Machine-learning estimates, not calculations

film of Ti(0001) on CuPN2(110) | ML-predicted r2SCAN+rVV10 (remark: this method failed a lab check: work of separation) | work of separation 4.7 J/m²